# Neural-network predictions for possibly hypothetical materials

Tellurium incorporated on the arsenic sublattice in As$_{4}$FeSi$_{4}$ [P1] was studied in ML-r2SCAN with HSE06 band edges (remark: further charges may be stable), where its donor level (+1/0) above E$_{v}$ equals 1.69 eV.
Within ML-r2SCAN+rVV10, Y(0001) on TiO2-ended BaTiO3(001) (cubic perovskite structure) (remark: this method failed a lab check) is found to have an interfacial work of separation of 3.25 J/m^2.
Within ML-DFT-r2SCAN, a dilute Zr solute in Ir [Fm-3m] is found to have a solution energy relative to the elemental solute of -2.32 eV.
Within ML-r2SCAN+rVV10, BaBr$_{3}$NiZr [Cmcm] is found to have a predicted bandgap energy of 0.00 eV.
Nitrogen incorporated on the oxygen sublattice in yttrium phosphate [I4$_{1}$/amd] was studied in ML-r2SCAN with HSE06 band edges (remark: further charges may be stable), where its acceptor level (0/-1) above E$_{v}$ equals 2.92 eV.
Within ML-r2SCAN with hybrid band edges, amorphous Sm0.7Zn0.3O1.35 on InAs (remark: a learned potential made the glass; this method failed a lab check; 4f levels left out) is found to have an electron barrier height of 2.57 eV.
Within ML-DFT-r2SCAN, Ga$_{3}$Hf$_{4}$In$_{9}$Na$_{12}$S$_{32}$ [P4/nbm] is found to have an enthalpy of formation of -1.22 eV/atom.
Within ML-r2SCAN+rVV10 with HSE06 band edges, cubic Co$_{2}$FeGa(110) on tetragonal CuInTe$_{2}$(110) (remark: this method failed a lab check) is found to have a Φ$_{Bn}$ of 0.09 eV.
CdInKSe$_{3}$ [Cc] was studied in ML-r2SCAN+rVV10, where its effective mass of holes equals 1.03 m₀.
The (110) surface plane of Mn$_{3}$PdZn$_{3}$ [Pnma] was studied in ML-DFT-r2SCAN, where its surface energy equals 1.39 J/m^2.
amorphous Al$_{0.42}$Si$_{0.29}$Zn$_{0.29}$O$_{1.5}$ was studied in ML-r2SCAN+rVV10 (remark: a learned potential made the glass), where its Young's modulus equals 99 GPa.
CoO$_{6}$PdRe [P-31c] was studied in ML-DFT-HSE06, where its predicted bandgap energy equals 1.73 eV.
Within ML-r2SCAN, quasi-harmonic to first order, Zn4NiGa2 [R-3m] is found to have an α$_{V}$/3 at room temperature (r2SCAN) of 21.3 ppm/K.
NiBi2 on AlGaAs2(110) was studied in ML-r2SCAN with HSE06 band edges (remark: this method failed a lab check), where its Φ$_{Bn}$ equals 0.97 eV.
Within ML-DFT-r2SCAN, the (001) surface plane of AlBa$_{2}$Ge [P2$_{1}$/m] is found to have a WF of 1.78 eV.
LiS$_{2}$ [I-42d] was studied in ML-r2SCAN+rVV10, where its enthalpy of formation equals -0.70 eV/atom.
Within ML-r2SCAN+rVV10, K7Ni3Os2Ta2O12F9 [P4/nmm] is found to have an enthalpy of formation of -2.44 eV/atom.
Within ML-DFT-r2SCAN, Cr$_{5}$GaSe$_{8}$ [C2/m] (at 300 kelvin) is found to have a lattice thermal conductivity without isotope scattering of 1.77 W m⁻¹ K⁻¹.
Within ML-DFT-r2SCAN, the (10-12) surface plane of SSb$_{3}$Ta$_{5}$ [P6$_{3}$/mcm] is found to have a surface energy of 0.90 J/m^2.
Within ML-r2SCAN with HSE06 band edges, antimony incorporated on the sulfur sublattice in IrPS [P2$_{1}$3] (growth conditions giving the lowest defect formation energy) (remark: further charges may be stable) is found to have an E$_{form}$ (E$_{F}$ at midgap) of 1.51 eV.
HgTe$_{4}$Zn$_{3}$ [Pmn2$_{1}$] was studied in ML-DFT-r2SCAN (remark: without LO-TO splitting), where its highest phonon wavenumber at q = 0 (without LO–TO splitting) equals 185 cm^-1.
Within ML-r2SCAN+rVV10, La$_{2}$PbSe [Cmmm] is found to have a predicted bandgap energy of 0.00 eV.
Within ML-DFT-r2SCAN, the (2-1-12) surface of Ti2SiO6 [P-31m] is found to have an ionization potential of 7.56 eV.
CsGd$_{4}$Rb$_{3}$Te$_{16}$ [P-1] (at 300 kelvin) was studied in ML-r2SCAN+rVV10, where its lattice thermal conductivity without isotope scattering equals 0.54 W m⁻¹ K⁻¹.
Within ML-r2SCAN+rVV10, Li$_{7}$Y$_{5}$ [C2/m] is found to have a compression modulus of 25.3 GPa.
Within ML-r2SCAN+rVV10, amorphous Ga61Zn22Sn9Ta8 oxide (remark: a learned potential made the glass) is found to have a formation energy per atom of -2.01 eV/atom.
CsN$_{5}$Zr$_{4}$ [C2/m] was studied in ML-r2SCAN+rVV10, where its compression modulus equals 160 GPa.
cubic K(110) on cubic Sc$_{2}$O$_{3}$(110) was studied in ML-r2SCAN+rVV10 with HSE06 band edges (remark: this method failed a lab check), where its Φ$_{Bn}$ equals 1.15 eV.
Within an ML model of the study of a defect (r2SCAN, against HSE06's band edges, with one trapped carrier's self-interaction removed), indium incorporated on the cadmium sublattice in CdMg$_{2}$S$_{3}$ [Cc] (remark: further charges may be stable) is found to have a defect formation energy E$_{f}$ (E$_{F}$ at midgap, most favorable chemical potentials) of -0.33 eV.
Within ML-DFT-HSE06, Ba2NiTe3O12 [R-3m] is found to have a predicted bandgap energy of 2.93 eV.
the interface of Hg$_{0.0625}$Zn$_{0.625}$Cd$_{0.3125}$S with AlGaAs (Al content 75%) on a (110) Ge substrate was studied in ML-HSE06 + SOC (remark: this method failed a lab check), where its conduction-band edge of the second layer above that of the first layer equals 0.65 eV.
CuO$_{2}$Tl [C2/m] (at 300 kelvin) was studied in ML-DFT-r2SCAN, where its lattice thermal conductivity without isotope scattering equals 6.3 W m⁻¹ K⁻¹.